Estimates for ideal, clean interfaces

ML-predicted r2SCAN+rVV10 predicts that YbIn(110) [Pm-3m] deposited on VH2(111) [Fm-3m] has a work of separation (WoS) of 1.9 J/m².

ML-predicted r2SCAN+rVV10 gives TbVO4(100) [I4_1/amd] deposited on InSe(0001) [R3m] a work of separation (WoS) of 0.3 J/m².

ML-predicted r2SCAN+rVV10 gives P4132 Mo3Al2C(100) on P213 PdGa(100) a work of separation (WoS) of 3.2 J/m².

ML-predicted r2SCAN+rVV10 predicts that a Ru(0001)/RhSi(110) stack (remark: this method has passed no lab check, and failed one on pairs that react) has an interfacial cleavage energy of 4.1 J/m².

ML-predicted r2SCAN+rVV10 predicts that KHoS2(0001) [R-3m] deposited on BAs(111)A [F-43m] has a work of separation (WoS) of 0.3 J/m².

ML-predicted r2SCAN+rVV10 predicts that Cu2S(100) [P4_32_12] deposited on RbAu(110) [Pm-3m] has a work of separation (WoS) of 0.8 J/m².

ML-predicted r2SCAN+rVV10 gives Hf2Si(211) [I4/mcm] deposited on RbYS2(0001) [R-3m] (remark: this method failed a lab check: work of separation) a work of separation (WoS) of 0.3 J/m².

ML-predicted r2SCAN+rVV10 predicts that a Pt(111)/diamond-type C(111) stack (remark: this method failed its lab check) has an interfacial cleavage energy of 2.1 J/m².